# Values estimated by a neural network

Q: What does ML-r2SCAN+rVV10 with HSE06 band edges give for the HfIr₃(100) [Pm-3m]/GdScO₃(100) [Pnma] contact (remark: this method failed a lab check; 4f levels left out)?
A: The n-type Schottky barrier is 2.53 eV.

Q: What does ML-r2SCAN+rVV10 with HSE06 band edges give for the Pt(100) [Fm-3m]/SrMg₂As₂(10-11) [P-3m1] contact (remark: this method failed a lab check)?
A: The n-type Schottky barrier is 0.72 eV.

Task: estimate the ML-r2SCAN+rVV10 with HSE06 band edges result for the ScPt(110) [Pm-3m]/Cs₂PtCl₆(111) [Fm-3m] contact, fit 2 (remark: this method failed a lab check).
Answer: n-type Schottky barrier 0.63 eV

Q: What does ML-r2SCAN+rVV10 with HSE06 band edges give for Fm-3m HfN(100) on Pna21 ZnSiN2(100) (remark: this method failed a lab check)?
A: The n-type Schottky barrier is 2.07 eV.

Task: estimate the ML-r2SCAN+rVV10 with HSE06 band edges result for the Nb(110) [Im-3m]/GeAsSe(001) [Pnna] contact (remark: this method failed a lab check).
Answer: n-type Schottky barrier 1.30 eV

Task: estimate the ML-r2SCAN+rVV10 with HSE06 band edges result for Im-3m Ta(110) on F-43m GaN(110) (remark: this method failed a lab check).
Answer: n-type Schottky barrier 0.56 eV

Task: estimate the ML-r2SCAN+rVV10 with HSE06 band edges result for Pnnm CuSe2(010) on R-3m NiCl2(0001) (remark: this method failed a lab check).
Answer: n-type Schottky barrier 1.45 eV

Q: What does ML-r2SCAN+rVV10 with HSE06 band edges give for the NbN(100) [Fm-3m]/InAsO₄(110) [P2/c] contact, fit 2 (remark: this method failed a lab check)?
A: The n-type Schottky barrier is -0.20 eV.

Task: estimate the ML-r2SCAN+rVV10 with HSE06 band edges result for the LaSn₃(111) [Pm-3m]/XeF₄(100) [P2₁/c] contact (remark: this method failed a lab check).
Answer: n-type Schottky barrier 1.25 eV

Q: What does ML-r2SCAN+rVV10 with HSE06 band edges give for Fm-3m Co2FeAl(111) on P-3m1 SrMg2N2(0001) (remark: this method failed a lab check)?
A: The n-type Schottky barrier is 1.29 eV.

Task: estimate the ML-r2SCAN+rVV10 with HSE06 band edges result for the SrSn(010) [Cmcm]/ZrO₂(111) [P2₁/c] contact (remark: this method failed a lab check).
Answer: n-type Schottky barrier 0.44 eV

Q: What does ML-r2SCAN+rVV10 with HSE06 band edges give for Cmcm ZrSi2(001) on R-3m CdCl2(0001) (remark: this method failed a lab check)?
A: The n-type Schottky barrier is 0.42 eV.